Estimates, from a fitted model

# ML-estimated band gap energy [eV]; ML-estimated thermal conductivity k [W m⁻¹ K⁻¹]; ML-estimated heat of formation [eV atom⁻¹]; ML-estimated volume per atom [Å³]
Na1.98K0.02TbO3 is 4.6, 3.1, -2.68, 13.4
Cs2VAgTe4 (Fddd) is 0.9, 0.57, -0.69, 39
Sb1.89Bi0.11Te3 is 0.23, 1.2, -0.13, 32
Sb₂Se₂.₂₆S₀.₇₄ is 1.2, 0.9, -0.26, 26
KSmN₄O₁₂ is 4.4, 1.4, -1.00, 13.5
Na₂TeWO₆ is 3.9, 1.3, -1.92, 14.2
Nd₄(SiS₄)₃ is 3.0, 1.1, -1.70, 23
CsPbI₂.₁₈Cl₀.₈₂ is 2.0, 0.25, -1.22, 43